Estimates from a network trained on simulations:

According to ML-DFT (r2SCAN), SrMg2MoN4 in I-42m, #121 has a predicted band-gap energy of 2.57 eV.

According to ML-DFT (r2SCAN), a neutral vacancy on the B sublattice (V_B) in MoRe2B6 in Cmcm, #63 (at the B-rich extreme) has a ΔEf of 1.96 eV.

According to ML-r²SCAN+rVV10, the AlPO4 (0001) [P3_121]/TaC (100) [Fm-3m] interface (remark: this method failed a lab check) has an ideal work of separation of 1.60 J m-2.

At the ML-HSE06 + SOC level, Hg0.6875Zn0.3125Se0.0625Te0.9375/Hg0.4375Cd0.5625Te on a (001) CdSe0.25Te0.75 substrate (remark: this method failed a lab check) shows a valence band offset ΔEv (positive if lower in the second layer) of 0.07 eV.

According to ML-r²SCAN+rVV10, the NbB2 (0001) [P6/mmm]/NdNbO4 (010) [C2/c] interface (remark: this method failed a lab check) has an ideal work of separation of 1.95 J m-2.

At the ML-r²SCAN+rVV10 level, the (102) surface of YSbO3 in Pnma shows an ionization energy of 5.14 eV.

According to ML-r²SCAN with HSE06's shift, amorphous In59Si21Sn14Ga6 oxide (remark: a learned potential made the glass; this method failed a lab check) has a predicted optical gap E_opt from Tauc extrapolation of 2.73 eV.

At the ML-r²SCAN, averaged at 300 K, over all directions level, Ca2SbMo2N7 in C2/c, #15 shows an avg. mh* of 2.21 m_e.

At the ML-r²SCAN+rVV10 level, LaAsO4 (lanthanum arsenate) in P2_1/m, #11 (remark: without LO-TO splitting) shows a highest optical phonon frequency at Γ of 880 cm-1.

According to ML-r²SCAN+rVV10, AgHg2AlS4 in P2_1, #4 has an electron effective mass m* of 0.172 m_e.

At the ML model of a dielectric-dependent hybrid + SOC level, Ba0.5Pb0.5HfO3/K0.5Ag0.5NbO3 on PbSnO3(001) (remark: this method failed a lab check) shows a conduction band offset ΔEc (positive if lower in the first layer) of -1.71 eV.

According to ML-DFT (r2SCAN), Ba2MoO5 in P1, #1 has a static εr of 11.7.

According to ML-DFT (r2SCAN), Sc8In5BiSbSe5 in R3m, #160 has a modulus of rigidity (G) of 32.9 GPa.

At the ML-r²SCAN+rVV10 with HSE06 band edges level, BaO2 (001) [I4/mmm] contacted by IrO2 (100) [P4_2/mnm] (remark: this method failed a lab check) shows a φBn of 3.15 eV.

At the ML-r²SCAN+rVV10 with HSE06 band edges level, the Ag (001)/KBr (001) (rock salt type) interface shows a φBn of 2.16 eV.

According to ML-r²SCAN+rVV10, Al4GeC4 in P6_3mc, #186 has an E_form of -0.10 eV per atom.